Values estimated by a neural network (not calculations)

[ML-GW (G0W0@HSE06)] Ti10NiSb5 in Cmcm: predicted band gap = 0.4 eV
[ML-HSE06] Be3SiAs2Ca2 in Ibca: predicted band gap = 0.4 eV
[ML-DD-r²SCANH with spin-orbit coupling] CaHg2BeO4 in I-42m: predicted band gap = 2.0 eV
[ML-HSE06] Y12ScIn3 in P4/mmm: predicted band gap = 0.0 eV